ML estimates for possibly hypothetical materials (not simulated directly)

Within ML-r²SCAN, Pd2TiO4 in Imma is found to have a ΔH_f of -1.64 eV atom⁻¹. Na6InO8 in Fm-3m was studied in ML-r²SCAN, where its ΔH_f equals -1.27 eV atom⁻¹. Hf2FeO6 in P4_2/mnm was studied in ML-r²SCAN, where its ΔH_f equals -2.90 eV atom⁻¹. Ge3AlO in Pm-3m was studied in ML-r2SCAN+rVV10, where its ΔH_f equals -0.57 eV atom⁻¹. TiCrMnAl in C2/m was studied in ML-GGA-PBEsol, where its ΔH_f equals -0.16 eV atom⁻¹. Within ML-r2SCAN+rVV10, Sr2PtBiN in P4/mmm is found to have a ΔH_f of -0.85 eV atom⁻¹. YPd4Si2 in Pnma was studied in ML-r²SCAN, where its ΔH_f equals -0.87 eV atom⁻¹. Within ML-r²SCAN, Ag3PtSn2 in P3 is found to have a ΔH_f of -0.11 eV atom⁻¹. Within ML-GGA-PBEsol, SiB6 (silicon hexaboride) in R-3m is found to have a ΔH_f of 0.07 eV atom⁻¹. Within ML-r²SCAN, MgV2Ga2B9 in Immm is found to have a ΔH_f of -0.32 eV atom⁻¹. Within ML-r²SCAN, Sr6Zn9Ir13Au4 in C2 is found to have a ΔH_f of -0.37 eV atom⁻¹. LaNiZn in Pnma was studied in ML-r²SCAN, where its ΔH_f equals -0.35 eV atom⁻¹. Within ML-r²SCAN, W3B2 in P4/mbm is found to have a ΔH_f of -0.26 eV atom⁻¹. Within ML-HSEsol, Cr4Ti5PbO18 in P1 is found to have a ΔH_f of -2.72 eV atom⁻¹. Within ML-r²SCAN, Dy2O3 in P63/mmc is found to have a ΔH_f of -3.79 eV atom⁻¹. Al4BMo3O15 in P42/mnm was studied in ML-r2SCAN+U, where its ΔH_f equals -2.65 eV atom⁻¹.